We used a machine-learned model to estimate what the named method would give for every value below; these are not calculations or measurements. Some random noise has been added.

The ML-estimated HSE06 result for the total cluster binding energy of a monovacancy with one Te and two Sn substituted in its first shell in Si (Fd-3m) (remark: all defects neutral) is about 4.7 eV.
When Fe occupying one In site as a nearest neighbour of a single Zr interstitial in zinc-blende InP is treated with ML-estimated HSE06, the binding energy (energy released when two neutral defects form a neutral pair) is 1.4 eV.
Next is Cl at a site normally held by N with a single Se atom replacing N as its nearest neighbour in wurtzite AlN (remark: all defects neutral), where ML-estimated HSE06 puts the defect-pair binding energy at about 0.0 eV.
For the In(101)/HfO2(-111) (baddeleyite structure) junction incorporating C at 5.3 atoms per nm² (remark: this method failed a lab check: a work of adhesion's change between two substrates), ML-estimated r2SCAN+rVV10 gives the relaxed interfacial work of separation as 0.5 J/m2.
Within the ML-estimated HSE06 approximation, the defect binding energy (pair and separate parts all uncharged, positive means bound) for Se occupying one S site in the first coordination shell of an interstitial Ru atom in MoS2 (P63/mmc) takes the value about 0.25 eV.
We consider interstitial O at the buried interface of ScIr-covered Si(111) (remark: an idealized interface), for which the ML-estimated r2SCAN segregation energy per dopant atom is -1.16 eV.
In the ML-estimated r2SCAN description of the CoAl(110)/Mo-ended A15-type Mo3Si(001) junction incorporating 4.2e14 atoms/cm² of H (remark: not checked against measurements), the relaxed work of separation is 2.6 J/m2.
